Q: What does ML-DFT (r2SCAN) give for amorphous HfO2 covered by BiHf, with 7 O/nm² at the interface (remark: a learned potential made the glass)?
A: The unrelaxed work of separation is 3.55 J/m².

Q: What does ML-r2SCAN+rVV10 give for a ScNbO4(010) [P2/c]/LaRu2(111) [Fd-3m] junction (remark: this method failed a lab check)?
A: The work of separation is 1.78 J/m².